Surrogate-model predictions (not calculations)

With ML-r²SCAN, we obtain for CoIr<sub>5</sub>NiRh (P6<sub>3</sub>/mcm) a transverse acoustic velocity of 2.90 km/s.
Calculations on La<sub>6</sub>NiH<sub>8</sub>C<sub>6</sub>N<sub>4</sub>F<sub>2</sub> (P1) with ML-r2SCAN+rVV10 yield a transverse acoustic velocity of 2.44 km/s.
With ML-r²SCAN, we obtain for Ti6Ni3Ir2Ru (P4/mnc) a transverse acoustic velocity of 2.59 km/s.
Calculations on Cu<sub>12</sub>MnO<sub>16</sub>Rh (P-1) with ML-r²SCAN yield a transverse acoustic velocity of 2.78 km/s.
Calculations on Mg3Pd2Ni3 (P-62m) with ML-r²SCAN yield a transverse acoustic velocity of 2.53 km/s.
Calculations on GaGe<sub>2</sub>Hf<sub>6</sub>LaMg<sub>2</sub> (R3) with ML-r²SCAN yield a transverse acoustic velocity of 2.30 km/s.
With ML-r2SCAN+rVV10, we obtain for AsPdS<sub>4</sub> (C2/m) a transverse acoustic velocity of 2.27 km/s.
Calculations on GaPd<sub>4</sub>Re<sub>3</sub>Y<sub>2</sub> (P-43m) with ML-r²SCAN yield a transverse acoustic velocity of 1.89 km/s.
With ML-r2SCAN+rVV10, we obtain for F<sub>2</sub>H<sub>10</sub>Nd<sub>2</sub>O<sub>2</sub>S<sub>20</sub> (P-1) a transverse acoustic velocity of 1.73 km/s.
Calculations on C<sub>2</sub>N<sub>7</sub>RuSr<sub>6</sub> (P2<sub>1</sub>2<sub>1</sub>2) with ML-r²SCAN yield a transverse acoustic velocity of 2.50 km/s.
Calculations on Fe<sub>10</sub>O<sub>2</sub>Pt<sub>2</sub>Rh<sub>7</sub>Sn<sub>2</sub> (P6<sub>3</sub>/mmc) with ML-r²SCAN yield a transverse acoustic velocity of 2.41 km/s.
With ML-r²SCAN, we obtain for CsFe3Cr2O8(OH)6 (R-3m) a transverse acoustic velocity of 2.88 km/s.
With ML-r²SCAN, we obtain for La2Mg5 (Ibam) a transverse acoustic velocity of 2.35 km/s.
With ML-r²SCAN, we obtain for IrNa<sub>3</sub> (P6/mmm) a transverse acoustic velocity of 1.64 km/s.
Calculations on Al<sub>4</sub>In<sub>5</sub>Zn (P4/mmm) with ML-r²SCAN yield a transverse acoustic velocity of 1.31 km/s.
Calculations on Nb6Hf5Ti (Immm) with ML-r²SCAN yield a transverse acoustic velocity of 1.88 km/s.
With ML-r²SCAN, we obtain for Co<sub>3</sub>CuSr<sub>4</sub> (Pmm2) a transverse acoustic velocity of 1.90 km/s.
With ML-r²SCAN, we obtain for Al<sub>4</sub>GaGePtSr (P4/nmm) a transverse acoustic velocity of 3.05 km/s.
Calculations on HfZr2Sc9 (P4/mmm) with ML-r²SCAN yield a transverse acoustic velocity of 2.80 km/s.
With ML-r²SCAN, we obtain for MoNi<sub>2</sub>Pd<sub>6</sub> (C2/m) a transverse acoustic velocity of 2.56 km/s.
With ML-r²SCAN, we obtain for BaAc2MgNi (P4/mmm) a transverse acoustic velocity of 1.66 km/s.
With ML-r²SCAN, we obtain for HfNi<sub>2</sub>SnZr<sub>2</sub> (R3m) a transverse acoustic velocity of 2.71 km/s.
Calculations on Ge<sub>2</sub>HfTi<sub>2</sub> (I422) with ML-r²SCAN yield a transverse acoustic velocity of 3.26 km/s.
Calculations on Ge<sub>2</sub>Ni<sub>3</sub>Sb (P6/mmm) with ML-r²SCAN yield a transverse acoustic velocity of 2.78 km/s.
Calculations on Zr6GdBi2 (P-62m) with ML-r²SCAN yield a transverse acoustic velocity of 2.18 km/s.
Calculations on GdNiP (P-6m2) with ML-r²SCAN yield a transverse acoustic velocity of 2.84 km/s.
With ML-r2SCAN+rVV10, we obtain for FNTi<sub>3</sub> (P6<sub>3</sub>/mmc) a transverse acoustic velocity of 4.42 km/s.
Calculations on CaSr<sub>2</sub>Y (P4/mmm) with ML-r²SCAN yield a transverse acoustic velocity of 1.83 km/s.
With ML-r²SCAN, we obtain for Ni<sub>3</sub>Os<sub>2</sub>Sn<sub>2</sub> (C2/m) a transverse acoustic velocity of 2.27 km/s.
Calculations on Sn<sub>3</sub>Y<sub>5</sub> (P6<sub>3</sub>/mcm) with ML-r²SCAN yield a transverse acoustic velocity of 2.86 km/s.
Calculations on Ge<sub>3</sub>MnPt<sub>4</sub>Sr<sub>2</sub> (P-4m2) with ML-r²SCAN yield a transverse acoustic velocity of 1.59 km/s.
Calculations on La7Co4Pd (Cm) with ML-r²SCAN yield a transverse acoustic velocity of 1.23 km/s.